Approximate values from a learned model for real and hypothetical materials (not simulated directly):

[ML-r2SCAN+rVV10] C₁₂H₉ClN₂O (space group P1̄, no. 2): formation energy from the elements = -0.1 eV per atom
[ML-hybrid DFT (HSE06)] Dy₁₆Ga₁₆O₄₇S (space group Imm2, no. 44): formation energy from the elements = -2.8 eV per atom